Machine-learning estimates, not calculations

ML-predicted r2SCAN run on C54 TiSi2, Mn on Si moving with a neighbouring V_Si finished: hopping barrier for long-range diffusion = 1.16 eV
ML-HSE06 run on MgO (Fm-3m), nearest-neighbor pair of a N atom at an interstitial site and Ti in place of one Mg atom finished: energy lowering upon pairing, Ti_Mg(+2) + N_i(+2) → Ti_Mg–N_i(+4) = -1.62 eV
ML-HSE06 run on silicon, complex of Al in place of one Si atom and Pd in place of one Si atom finished: reaction energy gain for Al_Si(-1) + Pd_Si(+1) → Al_Si–Pd_Si(0) = 0.91 eV
ML-predicted HSE06 run on wurtzite GaN (P63mc), Be interstitial beside F in place of one N atom finished: equilibrium binding energy at the conduction band's bottom = 1.22 eV